A fitted model's guesses (not first-principles results).

Formula & Theory & Remark & Electron barrier [eV] \\
\hline
AlN(0001)/Ti$_{3}$Cu$_{4}$ interface & ML-r2SCAN with HSE06 band edges & this method failed a lab check & 2.8 \\
SiGe(110)/Fe$_{3}$Ga interface & ML-r2SCAN with HSE06 band edges & this method failed a lab check & 0.6 \\
NiAl on ZnO(000-1) & ML-r2SCAN with HSE06 band edges & this method failed a lab check & 0.0 \\
CdS(000$\bar{1}$)/NbRh$_{3}$ interface & ML-r2SCAN with HSE06 band edges & this method failed a lab check & 0.4 \\
ScAs on ZnO(10-10) & ML-r2SCAN with HSE06 band edges & this method failed a lab check & -0.2 \\
Fe3Pt on O-terminated diamond(111) & ML-r2SCAN with HSE06 band edges & this method failed a lab check & 3.6 \\
Au on GaN(0001) & ML-r2SCAN with HSE06 band edges & this method failed a lab check & 1.0 \\
AlGaN$_{2}$(000$\bar{1}$)/AuPb$_{2}$ interface & ML-r2SCAN with HSE06 band edges & this method failed a lab check & 3.0 \\
Ga$_{2}$AsP(110)/PdCu interface & ML-r2SCAN with HSE06 band edges & this method failed a lab check & 1.1 \\
ZnO(10$\bar{1}$0)/Pd$_{5}$In$_{3}$ interface & ML-r2SCAN with HSE06 band edges & this method failed a lab check & 0.1 \\
CoPt on SiGe(110) & ML-r2SCAN with HSE06 band edges & this method failed a lab check & 0.8 \\
6H-SiC(000$\bar{1}$)/PtSi interface & ML-r2SCAN with HSE06 band edges & this method failed a lab check & 1.2 \\
InAs(110)/RhIn interface & ML-r2SCAN with HSE06 band edges & this method failed a lab check & -0.4 \\
ZnO(0001)/Ta$_{5}$B$_{6}$ interface & ML-r2SCAN with HSE06 band edges & this method failed a lab check & -0.6 \\
AlAs(001)/Ca$_{5}$Ag$_{3}$ interface & ML-r2SCAN with HSE06 band edges & this method failed a lab check & 0.4 \\
MnB on GaAs(001) & ML-r2SCAN with HSE06 band edges & this method failed a lab check & 0.6 \\
InAs(100)/Ag$_{3}$In interface & ML-r2SCAN with HSE06 band edges & this method failed a lab check & -0.3 \\
Si(100)/GdB$_{6}$ interface, with Ga segregation & ML-r2SCAN with HSE06 band edges & this method failed a lab check; 4f levels left out & 0.4 \\
InAs(100)/Be$_{5}$Au interface & ML-r2SCAN with HSE06 band edges & this method failed a lab check & -0.5 \\
Ga$_{2}$AsP(001)/ScZn interface & ML-r2SCAN with HSE06 band edges & this method failed a lab check & 0.7 \\
AlGaAs$_{2}$(110)/VPt$_{2}$ interface & ML-r2SCAN with HSE06 band edges & this method failed a lab check & 0.9 \\
Pt2Si on AlN(000-1) & ML-r2SCAN with HSE06 band edges & this method failed a lab check & 2.5 \\
Mo2S3 on 3C-SiC(001) & ML-r2SCAN with HSE06 band edges & this method failed a lab check & 0.2 \\
Ni5Ga3 on β-Ga2O3(001) & ML-r2SCAN with HSE06 band edges & this method failed a lab check & 1.0 \\